Surrogate-model predictions

[surrogate r2SCAN] CaF2 in Fm-3m, Hf migration by the vacancy mechanism, fluorite-type, on Ca's site, paired with a vacancy of Ca, charge 0: migration enthalpy = 3 eV
[ML-predicted HSE06] TiO2 in I41/amd, Bi migration by the interstitial mechanism, anatase, charge +1: migration energy = 1.05 eV
[estimated r2SCAN] SiC in P63mc, Cl_C–V_C pair with charge -1, 4H: long-range migration barrier = 3.92 eV
[estimated r2SCAN] ZrO2, Co_int carrying total charge +1, monoclinic: energy barrier for diffusion (excluding formation) = 2.88 eV